{"compound": "Al₀.₂₅Ga₀.₇₅Sb/GaP heterostructure, coherently strained to (001)-oriented Al₀.₈₇₅Ga₀.₁₂₅Sb", "method": "ML-HSE06+SOC", "remark": "this method failed a lab check", "conduction band offset ΔEc (positive if lower in Al₀.₂₅Ga₀.₇₅Sb) [eV]": -0.8}
{"compound": "In₀.₈₁₂₅Al₀.₁₈₇₅As₀.₆₂₅P₀.₃₇₅/In₀.₂₅Ga₀.₇₅As₀.₅₆₂₅Sb₀.₄₃₇₅ heterostructure, coherently strained to (001)-oriented InP", "method": "ML-HSE06+SOC", "remark": "this method failed a lab check", "conduction band offset ΔEc (positive if lower in In₀.₈₁₂₅Al₀.₁₈₇₅As₀.₆₂₅P₀.₃₇₅) [eV]": 0.0}
{"compound": "AlAs₀.₈₇₅Sb₀.₁₂₅/Si₀.₂₁₈₇₅Ge₀.₇₈₁₂₅ heterostructure, coherently strained to (001)-oriented In₀.₁₂₅Ga₀.₈₇₅As", "method": "ML-HSE06+SOC", "remark": "this method failed a lab check", "conduction band offset ΔEc (positive if lower in AlAs₀.₈₇₅Sb₀.₁₂₅) [eV]": -0.1}
{"compound": "Al₀.₆₈₇₅Ga₀.₃₁₂₅As₀.₄₃₇₅Sb₀.₅₆₂₅/In₀.₇₅Al₀.₂₅As heterostructure, coherently strained to (001)-oriented GaSb", "method": "ML-HSE06+SOC", "remark": "this method failed a lab check", "conduction band offset ΔEc (positive if lower in Al₀.₆₈₇₅Ga₀.₃₁₂₅As₀.₄₃₇₅Sb₀.₅₆₂₅) [eV]": -0.8}
{"compound": "Si₀.₀₆₂₅Ge₀.₉₃₇₅/Si₀.₇₈₁₂₅Ge₀.₂₁₈₇₅ heterostructure, coherently strained to (001)-oriented Ge₀.₉Sn₀.₁", "method": "ML-HSE06+SOC", "remark": "this method failed a lab check", "conduction band offset ΔEc (positive if lower in Si₀.₀₆₂₅Ge₀.₉₃₇₅) [eV]": -0.6}
{"compound": "In0.5Al0.5As0.625Sb0.375/InP on InAs(110)", "method": "ML-HSE06+SOC", "remark": "this method failed a lab check", "conduction band offset ΔEc (positive if lower in In₀.₅Al₀.₅As₀.₆₂₅Sb₀.₃₇₅) [eV]": -0.5}
{"compound": "Zn₀.₁₈₇₅Cd₀.₈₁₂₅Se/In₀.₂₅Al₀.₇₅As heterostructure, coherently strained to (001)-oriented GaAs", "method": "ML-HSE06+SOC", "remark": "this method failed a lab check", "conduction band offset ΔEc (positive if lower in Zn₀.₁₈₇₅Cd₀.₈₁₂₅Se) [eV]": 0.9}
{"compound": "In₀.₅Ga₀.₅As₀.₉₃₇₅P₀.₀₆₂₅/In₀.₆₂₅Ga₀.₃₇₅As heterostructure, coherently strained to (001)-oriented InP", "method": "ML-HSE06+SOC", "remark": "this method failed a lab check", "conduction band offset ΔEc (positive if lower in In₀.₅Ga₀.₅As₀.₉₃₇₅P₀.₀₆₂₅) [eV]": -0.1}
{"compound": "Al₀.₄₃₇₅Ga₀.₅₆₂₅As/GaAs₀.₈₇₅P₀.₁₂₅ heterostructure, coherently strained to (110)-oriented GaAs", "method": "ML-HSE06+SOC", "remark": "this method failed a lab check", "conduction band offset ΔEc (positive if lower in Al₀.₄₃₇₅Ga₀.₅₆₂₅As) [eV]": -0.3}
{"compound": "Si₀.₂₅Ge₀.₇₅/Si₀.₇₈₁₂₅Ge₀.₂₁₈₇₅ heterostructure, coherently strained to (001)-oriented Ge", "method": "ML-HSE06+SOC", "remark": "this method failed a lab check", "conduction band offset ΔEc (positive if lower in Si₀.₂₅Ge₀.₇₅) [eV]": -0.5}
{"compound": "InP/In0.4375Al0.4375Ga0.125As0.3125P0.6875 on GaAs(001)", "method": "ML-HSE06+SOC", "remark": "this method failed a lab check", "conduction band offset ΔEc (positive if lower in InP) [eV]": 0.4}
{"compound": "GaSb/Al₀.₀₆₂₅Ga₀.₉₃₇₅Sb heterostructure, coherently strained to (001)-oriented In₀.₂₅Al₀.₇₅Sb", "method": "ML-HSE06+SOC", "remark": "this method failed a lab check", "conduction band offset ΔEc (positive if lower in GaSb) [eV]": 0.0}
{"compound": "ZnS₀.₄₃₇₅Se₀.₅₆₂₅/Si₀.₁₅₆₂₅Ge₀.₈₄₃₇₅ heterostructure, coherently strained to (001)-oriented InP", "method": "ML-HSE06+SOC", "remark": "this method failed a lab check", "conduction band offset ΔEc (positive if lower in ZnS₀.₄₃₇₅Se₀.₅₆₂₅) [eV]": -0.3}
{"compound": "Ge/GaSb heterostructure, coherently strained to (001)-oriented Si₀.₂₅Ge₀.₇₅", "method": "ML-HSE06+SOC", "remark": "this method failed a lab check", "conduction band offset ΔEc (positive if lower in Ge) [eV]": 0.1}
{"compound": "In₀.₀₆₂₅Al₀.₁₂₅Ga₀.₈₁₂₅As/In₀.₆₂₅Al₀.₃₇₅As₀.₇₅P₀.₂₅ heterostructure, coherently strained to (001)-oriented GaAs", "method": "ML-HSE06+SOC", "remark": "this method failed a lab check", "conduction band offset ΔEc (positive if lower in In₀.₀₆₂₅Al₀.₁₂₅Ga₀.₈₁₂₅As) [eV]": 0.0}
{"compound": "In₀.₅₆₂₅Al₀.₁₂₅Ga₀.₃₁₂₅P/In₀.₁₂₅Al₀.₈₇₅P heterostructure, coherently strained to (001)-oriented In₀.₃₇₅Al₀.₆₂₅As", "method": "ML-HSE06+SOC", "remark": "this method failed a lab check", "conduction band offset ΔEc (positive if lower in In₀.₅₆₂₅Al₀.₁₂₅Ga₀.₃₁₂₅P) [eV]": -0.2}
{"compound": "Si0.21875Ge0.78125/Zn0.625Cd0.375S on Si(001)", "method": "ML-HSE06+SOC", "remark": "this method failed a lab check", "conduction band offset ΔEc (positive if lower in Si₀.₂₁₈₇₅Ge₀.₇₈₁₂₅) [eV]": -0.2}
{"compound": "InAs₀.₈₇₅Sb₀.₁₂₅/Al₀.₆₈₇₅Ga₀.₃₁₂₅Sb heterostructure, coherently strained to (001)-oriented InP", "method": "ML-HSE06+SOC", "remark": "this method failed a lab check", "conduction band offset ΔEc (positive if lower in InAs₀.₈₇₅Sb₀.₁₂₅) [eV]": 1.1}
{"compound": "Al0.125Ga0.875As0.5625P0.4375/Ge on Si0.5Ge0.5(001)", "method": "ML-HSE06+SOC", "remark": "this method failed a lab check", "conduction band offset ΔEc (positive if lower in Al₀.₁₂₅Ga₀.₈₇₅As₀.₅₆₂₅P₀.₄₃₇₅) [eV]": -0.1}
{"compound": "ZnS₀.₁₂₅Se₀.₈₇₅/In₀.₀₆₂₅Ga₀.₉₃₇₅As₀.₆₂₅Sb₀.₃₇₅ heterostructure, coherently strained to (001)-oriented In₀.₃₇₅Ga₀.₆₂₅As", "method": "ML-HSE06+SOC", "remark": "this method failed a lab check", "conduction band offset ΔEc (positive if lower in ZnS₀.₁₂₅Se₀.₈₇₅) [eV]": -0.2}
{"compound": "GaAs0.9375Sb0.0625/In0.125Ga0.875As0.1875P0.8125 on GaAs(110)", "method": "ML-HSE06+SOC", "remark": "this method failed a lab check", "conduction band offset ΔEc (positive if lower in GaAs₀.₉₃₇₅Sb₀.₀₆₂₅) [eV]": 0.2}
{"compound": "CdS₀.₆₂₅Se₀.₃₇₅/In₀.₁₈₇₅Al₀.₈₁₂₅As₀.₃₁₂₅Sb₀.₆₈₇₅ heterostructure, coherently strained to (110)-oriented CdTe", "method": "ML-HSE06+SOC", "remark": "this method failed a lab check", "conduction band offset ΔEc (positive if lower in CdS₀.₆₂₅Se₀.₃₇₅) [eV]": 0.9}
{"compound": "Cd₀.₇₅Mg₀.₂₅S/Si₀.₈₇₅Ge₀.₁₂₅ heterostructure, coherently strained to (110)-oriented Si₀.₃₇₅Ge₀.₆₂₅", "method": "ML-HSE06+SOC", "remark": "this method failed a lab check", "conduction band offset ΔEc (positive if lower in Cd₀.₇₅Mg₀.₂₅S) [eV]": 0.1}
{"compound": "In₀.₅₆₂₅Ga₀.₄₃₇₅As₀.₁₈₇₅Sb₀.₈₁₂₅/InP₀.₈₁₂₅Sb₀.₁₈₇₅ heterostructure, coherently strained to (001)-oriented InAs₀.₆₈₇₅P₀.₃₁₂₅", "method": "ML-HSE06+SOC", "remark": "this method failed a lab check", "conduction band offset ΔEc (positive if lower in In₀.₅₆₂₅Ga₀.₄₃₇₅As₀.₁₈₇₅Sb₀.₈₁₂₅) [eV]": -0.2}